Properties predicted by machine learning for possibly hypothetical materials (not first-principles results):

1L GeSe on a Pt(111) electrode by ML-r²SCAN+rVV10 → ideal work of separation (unrelaxed) 2.17 J m-2
RbSe (Cmcm, #63) by ML-r²SCAN+rVV10 → modulus of rigidity 8.0 GPa